Please note that all values here are machine-learned estimates of the indicated method's results, not actual calculations or measurements. Some random noise has been added.

Modelling a single oxygen interstitial at the interface of Si(111) with an overlayer of Pt (fcc) (remark: an idealized interface) with estimated DFT-r2SCAN, one finds that the solute segregation energy (energy with the dopant at its preferred interface site less that with it in the semiconductor) is -1.14 eV.
The segregation energy (best interface site versus semiconductor bulk, negative values favour pile-up) that estimated DFT-r2SCAN assigns to a single indium atom replacing Si at the interface of amorphous TiO2 on Si(001) (remark: an idealized interface; a learned potential made the glass) is -0.18 eV.
The predicted solute segregation energy (energy with the dopant at its preferred interface site less that with it in the semiconductor) for a single nitrogen interstitial in the interfacial region of Mo/Ge(001) (remark: an idealized interface), using estimated DFT-r2SCAN, is -2.45 eV.
The minimum segregation energy (interface minus semiconductor interior, at the most favourable site) for interstitial boron located at the Ge(110)/Nb2AlC boundary (remark: an idealized interface), according to estimated DFT-r2SCAN, is -3.8 eV.
For boron on the Si sublattice in the interfacial region of Sb/Si(001) (remark: an idealized interface), the interfacial dopant segregation energy expected from estimated DFT-r2SCAN is about -0.29 eV.
For reference, the estimated DFT-r2SCAN best-site segregation energy (interface minus semiconductor interior) for nitrogen substituting for Si at the buried interface of NbGe2 (CrSi2 type)-covered Si(001) (remark: an idealized interface) is -2.2 eV.
The predicted bulk-to-interface transfer energy (dopant energy at the best interface site minus that in the semiconductor) for one indium atom in place of a host Si atom at the boundary between Si(001) and a film of Au (fcc) (remark: an idealized interface), using estimated DFT-r2SCAN, is -1.57 eV.
Turning to an extra hafnium atom between lattice sites at an interface site in the W5Si3 (W5Si3 type)/Si(111) stack (remark: an idealized interface), the estimated DFT-r2SCAN segregation energy per atom (most stable interface position minus a position inside the semiconductor) amounts to -3.0 eV.
Density functional theory with estimated DFT-r2SCAN puts the dopant segregation energy for the ZrRh3/Ge(110) heterointerface hosting phosphorus on a host lattice site (remark: an idealized interface) at -1.5 eV.
Going by estimated DFT-r2SCAN, the segregation energy (best interface site versus semiconductor bulk, negative values favour pile-up) for gallium substituting for Ge located at the Ge(111)/Ni3Ge boundary (remark: an idealized interface) should be -0.4 eV.
With estimated DFT-r2SCAN, the dopant segregation energy for one sulfur atom in an interstitial position at an interface site in the amorphous Zr0.7La0.3O1.85/Si(001) stack (remark: an idealized interface; a learned potential made the glass) is about -2.10 eV.
The estimated DFT-r2SCAN value of the best-site segregation energy (interface minus semiconductor interior) for the sulfur interstitial at an interface site in the TaGe2/Si(110) stack (remark: an idealized interface) is -2.6 eV.
